Properties predicted by machine learning for known or invented materials:

* InSbF$_4$ (P2$_1$/c), (001) facet, from the bulk band edges: ML-HSE06 ionization potential 6.11 eV
* Y6NbV12 (R-3): ML-r2SCAN free-carrier plasma frequency 1.60 eV
* FeMg$_2$Na$_2$H$_8$ (Pbam), (100) facet, from the bulk band edges: ML-HSE06 ionization potential 5.25 eV
* Ta$_8$Hf$_3$Ge$_9$ (Pmma): ML-r2SCAN resistivity ρ at 300 K 86 uOhm cm
* PdPt15B8P8 (C2): ML-HSE06 predicted band gap 0.00 eV
* amorphous Si65Ca21La8Co6 oxynitride with 28% N: ML-r2SCAN+rVV10 (remark: a learned potential made the glass) ΔE$_f$ -2.55 eV/atom
* amorphous Sb24Ge9Se31S36: an ML model of a learned potential density ρ 4.12 g cm⁻³
* FeCuS$_6$ bilayer: ML-r2SCAN+rVV10 (remark: this method failed a lab check) work of adhesion 0.411 J/m²
* silicon aluminum oxynitride glass (Si$_{0.97}$Al$_{0.03}$O$_{1.323}$N$_{0.441}$): ML-r2SCAN+rVV10 (remark: a learned potential made the glass) density ρ 2.48 g cm⁻³
* Li2Zn3GaSi2Ru4 (Pmmm): ML-r2SCAN free-carrier plasma frequency 4.31 eV
* Pd$_2$As on a ZnO(0001) substrate: ML-r2SCAN interfacial energy 1.18 J/m²
* GaZn$_3$Sc$_2$Y$_2$ (R$\bar{3}$m), (0001) facet: ML-RPBE ΔE$_{ads}$(OH) at the RPBE level -1.96 eV
* Bi$_2$AuAs (R$\bar{3}$m): ML-r2SCAN+rVV10 G-modulus 24.5 GPa
* Sr16Sn7TeO32 (P2/m), (100) surface: ML-r2SCAN surface energy σ 0.85 J/m²
* Bi$_2$Ca$_2$S$_5$ (P$\bar{3}$m1), (0001) facet: ML-r2SCAN+rVV10 ionization potential 6.77 eV
* Cs2FeNiF9 (P-4): ML-r2SCAN+U hole mass 12.4 m0
* P42/nmc ZrO2(001) on I-42d AgInTe2(110): ML-r2SCAN+rVV10 (remark: this method failed a lab check) interfacial work of separation 0.43 J/m²
* HfN(100)/InSe monolayer: ML-r2SCAN+rVV10 work of adhesion W$_{adh}$ for rigid separation 2.21 J/m²
* Ca$_2$Sr$_2$Sb$_2$O (I4/mmm): ML-r2SCAN (remark: without LO-TO splitting) top zone-centre optical mode 307 1/cm
* PdHgF$_6$ (R$\bar{3}$), 300 K: ML-r2SCAN lattice thermal conductivity without isotope scattering 1.88 W/mK
* Cu$_8$Al$_3$TaZr$_4$ (P$\bar{4}$m2): ML-r2SCAN bulk modulus 142 GPa
* ZnCdNi (Imma): ML-r2SCAN+rVV10 free-carrier plasma frequency 5.10 eV
* amorphous Si54Al46 oxynitride with 33% N: an ML model of a learned potential density ρ 2.77 g cm⁻³
* LaSn3 (Pm-3m), (111) surface: an ML model of the study of adsorption in HSE06 (starting from r2SCAN's structures) energy of adsorption of H$_2$O from the Heyd–Scuseria–Ernzerhof (HSE06) functional -0.55 eV